Calculated results with some random noise added

monoclinic hafnium dioxide (space group P2_1/c, No. 14), pair made of Hf-site La and Hf-site La
functional: approximate DFT-HSE06
remark: the host may rearrange around La_Hf–La_Hf(+1); a lower state of La_Hf–La_Hf(+1) may be missing; the host may rearrange around La_Hf–La_Hf(0)
charge-state transition level (0/+) referenced to the VBM: 0.01 eV

4H-carborundum, pair made of a C antisite on the Si site and a Si antisite on the C site
functional: approximate DFT-HSE06
E_bind (positive = bound) for (C_{Si}–Si_{C})^• formed from C_{Si}^× + Si_{C}^•: 2.42 eV

GaN (gallium mononitride), pair made of Ga-site Mn and a N interstitial
functional: approximate DFT-HSE06
E_bind (positive = bound) for (Mn_{Ga}–N_{i})′ formed from Mn_{Ga}′ + N_{i}^×: 1.3 eV

monoclinic ZrO2 (space group P21/c), N on O's site next to interstitial F
functional: approximate DFT-HSE06
remark: N_O–F_i(+6) can rearrange into a lower defect; the host may rearrange around N_O–F_i(+6); N_O–F_i(+6) may not be converged; N_O–F_i(+4) can rearrange into a lower defect; the host may rearrange around N_O–F_i(+4); N_O–F_i can rearrange into a lower defect
charge-state transition level (4+/6+) referenced to the VBM: 0.51 eV

ordered ferroelectric hafnium zirconate, interstitial In diffusion, triply positive
functional: approximate DFT-r2SCAN
remark: r2SCAN's barrier changed by +0.40 eV from the smaller supercell to the larger, so it may not be converged in the cell's size
ΔEm ([1 0 0] direction): 2.21 eV

theta-aluminium oxide, pair made of O-site F and an O-site vacancy
functional: approximate DFT-HSE06
charge-state transition level (−/0) referenced to the VBM: 6.24 eV

beta-Si3N4 (space group P63/m), C on Si's site next to a vacancy of Si
functional: approximate DFT-HSE06
remark: C_Si–v_Si(+2) can rearrange into a lower defect; the host may rearrange around C_Si–v_Si(+2); C_Si–v_Si can rearrange into a lower defect; v_Si can rearrange into a lower defect
E_bind (positive = bound) for (C_{Si}–V_{Si})^•• formed from C_{Si}^• + V_{Si}^× + h⁺: 2.96 eV

InGaZnO4 (indium gallium zinc oxide) (space group P2/m, No. 10), pair made of a Zn-site vacancy and the H interstitial, an ordered alloy
functional: approximate DFT-HSE06
E_bind (positive = bound) for EF at midgap: 2.08 eV